{"compound": "film of TiSi2 (021) [Cmcm] on BaTi2O5 (001)", "method": "ML-r2SCAN+rVV10 with HSE06 band edges", "remark": "this method failed a lab check", "electron injection barrier [eV]": 0.59}
{"compound": "film of ScAl3 (110) on CuAlTe2 (001)", "method": "ML-r2SCAN+rVV10 with HSE06 band edges", "remark": "this method failed a lab check", "electron injection barrier [eV]": 1.60}
{"compound": "film of TaSe3 (10-1) on LuTaO4 (010)", "method": "ML-r2SCAN+rVV10 with HSE06 band edges", "remark": "this method failed a lab check", "electron injection barrier [eV]": 2.08}
{"compound": "film of Be (0001) on SiC2N4 (110)", "method": "ML-r2SCAN+rVV10 with HSE06 band edges", "remark": "this method failed a lab check", "electron injection barrier [eV]": 2.93}
{"compound": "film of LuS (100) on Bi2TeO5 (100)", "method": "ML-r2SCAN+rVV10 with HSE06 band edges", "remark": "this method failed a lab check", "electron injection barrier [eV]": 0.23}
{"compound": "film of Nb4AlC3 (0001) on InGaZnO4 (11-20)", "method": "ML-r2SCAN+rVV10 with HSE06 band edges", "remark": "this method failed a lab check", "electron injection barrier [eV]": -0.14}
{"compound": "film of TaTe4 (100) on rhombohedral MoS2 (0001)", "method": "ML-r2SCAN+rVV10 with HSE06 band edges", "remark": "this method failed a lab check", "electron injection barrier [eV]": 0.66}
{"compound": "film of Al (111) on Pr2O2Se (0001)", "method": "ML-r2SCAN+rVV10 with HSE06 band edges", "remark": "this method failed a lab check; 4f levels left out", "electron injection barrier [eV]": 0.74}
{"compound": "film of Y2BiO2 (103) on BaSnO3 (110)", "method": "ML-r2SCAN+rVV10 with HSE06 band edges", "remark": "this method failed a lab check", "electron injection barrier [eV]": -0.51}
{"compound": "film of hexagonal YSi2 (10-10) on Mg3Nb6O11 (10-10), fit 2", "method": "ML-r2SCAN+rVV10 with HSE06 band edges", "remark": "this method failed a lab check", "electron injection barrier [eV]": 0.52}
{"compound": "film of ErSb (100) on Ca2Sn (001)", "method": "ML-r2SCAN+rVV10 with HSE06 band edges", "remark": "this method failed a lab check; 4f levels left out", "electron injection barrier [eV]": 0.61}
{"compound": "film of Pt (100) on MgS (100), fit 2", "method": "ML-r2SCAN+rVV10 with HSE06 band edges", "remark": "this method failed a lab check", "electron injection barrier [eV]": 1.37}
{"compound": "film of Pt (111) on CuBSe2 (110)", "method": "ML-r2SCAN+rVV10 with HSE06 band edges", "remark": "this method failed a lab check", "electron injection barrier [eV]": 1.53}
{"compound": "film of TaGe2 (10-11) on GaAs (110)", "method": "ML-r2SCAN+rVV10 with HSE06 band edges", "remark": "this method failed a lab check", "electron injection barrier [eV]": 0.71}
{"compound": "I4/mcm W2B(001) on P4/ncc Sr3SiO5(101)", "method": "ML-r2SCAN+rVV10 with HSE06 band edges", "remark": "this method failed a lab check", "electron injection barrier [eV]": 2.08}
{"compound": "film of PtIn2 (110) on t-ZrO2 (100)", "method": "ML-r2SCAN+rVV10 with HSE06 band edges", "remark": "this method failed a lab check", "electron injection barrier [eV]": 1.93}
{"compound": "P4/mmm NbRu(111) on Pnma LaYO3(001)", "method": "ML-r2SCAN+rVV10 with HSE06 band edges", "remark": "this method failed a lab check", "electron injection barrier [eV]": 2.47}
{"compound": "C2/m Ni3Sn4(001) on C2/m As2Te3(100)", "method": "ML-r2SCAN+rVV10 with HSE06 band edges", "remark": "this method failed a lab check", "electron injection barrier [eV]": 0.21}
{"compound": "Pm-3m TaIr3(110) on Pm-3m KMgH3(110)", "method": "ML-r2SCAN+rVV10 with HSE06 band edges", "remark": "this method failed a lab check", "electron injection barrier [eV]": 1.01}
{"compound": "film of CoPt (100) on KNdS2 (10-14)", "method": "ML-r2SCAN+rVV10 with HSE06 band edges", "remark": "this method failed a lab check; 4f levels left out", "electron injection barrier [eV]": 0.86}
{"compound": "film of TiN (100) on Ag5SbS4 (010)", "method": "ML-r2SCAN+rVV10 with HSE06 band edges", "remark": "this method failed a lab check", "electron injection barrier [eV]": 0.27}
{"compound": "I4/mcm Ta2Ni(110) on P-4m2 Si3Ge(110) [diamond structure (100)]", "method": "ML-r2SCAN+rVV10 with HSE06 band edges", "remark": "this method failed a lab check", "electron injection barrier [eV]": 0.43}
{"compound": "film of CoGe2 (110) on B6As (10-11)", "method": "ML-r2SCAN+rVV10 with HSE06 band edges", "remark": "this method failed a lab check", "electron injection barrier [eV]": 1.70}
{"compound": "film of LaSe (100) on BaHfN2 (001), fit 2", "method": "ML-r2SCAN+rVV10 with HSE06 band edges", "remark": "this method failed a lab check", "electron injection barrier [eV]": 0.36}